{"formula": "K₂BiF₈", "sg": "C2/m", "case": "at 300 K", "xc": "ML-r²SCAN", "heat-capacity-weighted anharmonic linewidth-to-frequency ratio in percent": 7.90}
{"formula": "LaB₃O₆", "sg": "Pca2₁", "xc": "ML-r²SCAN", "maximum e31,f [C/m2]": 0.71}
{"formula": "CuAu₈Al₂", "sg": "P-1", "xc": "ML-r²SCAN", "volume [A^3/atom]": 16.8}
{"formula": "KTlSnF6", "sg": "P-31c", "xc": "ML-r²SCAN", "predicted V(dE_g/dV) [eV]": 4.52}
{"formula": "La2PdAl3As4", "sg": "P-4m2", "xc": "ML-r²SCAN", "bare conduction-electron plasma energy Ep [eV]": 3.70}
{"formula": "TiP₂Ge₂O₄", "sg": "P3m1", "xc": "ML-r²SCAN+rVV10", "ρλ along the most favorable axis [×10⁻¹⁶ Ω m²]": 32.8}
{"formula": "BaSrMgSeGe", "sg": "Cmc2₁", "xc": "ML-r²SCAN+rVV10", "energy of zero-point lattice vibrations [meV per atom]": 24.1}
{"formula": "YZrGe₄", "sg": "Immm", "xc": "ML-r²SCAN", "plasma frequency along the direction where it is lowest [eV]": 3.17}
{"formula": "Zn6RuAg5", "sg": "Cmmm", "xc": "ML-r²SCAN", "imaginary dielectric function ε2 (interband only) at 1.25 eV": 29.5}
{"formula": "Sm₂O₃", "sg": "C2/m", "xc": "ML-r²SCAN", "remark": "4f levels left out", "predicted lowest direct bandgap [eV]": 4.49}
{"formula": "Sc2MgPt9", "sg": "P4/mmm", "xc": "ML-r²SCAN", "VLT (10 nm film) [%]": 12.4}
{"formula": "spinel ZnRh₂O₄(100)/cubic FeSi(100) interface", "xc": "ML-r²SCAN+rVV10 with HSE06 band edges", "band offset CBM(ZnRh₂O₄) − CBM(FeSi) [eV]": 0.84}
{"formula": "In₃Ge₅", "sg": "Pmmm", "xc": "ML-r²SCAN", "density of states at the Fermi level with spin-orbit coupling [per eV per atom]": 0.369}
{"formula": "InPd3AuB", "sg": "P6/mmm", "xc": "ML-r²SCAN", "width of the hyperbolic region [eV]": 0.000}
{"formula": "Pd8Ge2N", "sg": "Immm", "xc": "ML-r²SCAN", "imaginary dielectric function ε2 (interband only) at 0.75 eV": 43.0}
{"formula": "Ac2CuGe4O12", "sg": "P-1", "xc": "ML-r²SCAN", "energy offset of the next same-spin conduction band [eV]": 1.57}